Estimated by a model fitted to DFT

When an Al(001)/LiNbO3(11−20) (lithium niobate structure) stack is calculated with ML-r2SCAN+rVV10 (remark: this method failed a lab check: a work of adhesion's change between two substrates), the work of separation is 1.2 J/m².
We ran ML-r2SCAN+rVV10 on Co2Si(001) [Pnma] on LaCd(111) [Pm-3m] and found that its work of separation is 2.91 J/m².
We ran ML-r2SCAN+rVV10 on CdTe(111)A [F-43m] on PbBr2(001) [Pnma] and found that its work of separation is 0.33 J/m².
We ran ML-r2SCAN+rVV10 on a Re(0001)/W5Si3(101) (W5Si3 structure) stack (remark: this method has passed no lab check, and failed one on pairs that react) and found that its work of separation is 5.04 J/m².